Estimates for ideal, clean interfaces

Formula, Functional, Remark, Ideal work of separation [J/m^2]
tetragonal Hf₃Si₂(100)/orthorhombic PdSi(011) interface, ML-estimated r2SCAN+rVV10, -, 3.5
cubic VTc(111)/orthorhombic TiGe₂(010) interface, ML-estimated r2SCAN+rVV10, -, 4.2
tetragonal InBi(001)/orthorhombic SrRuO₃(010) interface, ML-estimated r2SCAN+rVV10, -, 0.8
Fm-3m ThN(100) on Pa-3 RuTe2(110), ML-estimated r2SCAN+rVV10, this method failed a lab check: work of separation, 1.9
TaN-terminated ε-TaN-type TaN(0001)/CuAu(101) interface, ML-estimated r2SCAN+rVV10, "this method has passed no lab check, and failed one on pairs that react", 1.9
ReB₂(101̄0)/Sr(001) interface, ML-estimated r2SCAN+rVV10, "this method has passed no lab check, and failed one on pairs that react", 2.3
tetragonal TaAs(103)/orthorhombic Cr₃C(001) interface, ML-estimated r2SCAN+rVV10, -, 4.1
GaSe(0001) [P6̄m2]/orthorhombic Ag₂O₃(010) interface, ML-estimated r2SCAN+rVV10, -, 0.6